ML-r2SCAN with HSE06 band edges predicts that H at an interstitial site in AgAlHg₂S₄ (I-42m) (remark: further charges may be stable) has a transition level ε(+1/0) measured from the VBM of 1.55 eV. ML-r2SCAN+rVV10 on a learned potential's paths gives Bi vacancy diffusion in Bi₂Se₃Te₂ (R-3m) (ion charge: 3, path: the easiest) a migration energy barrier of 1.26 eV.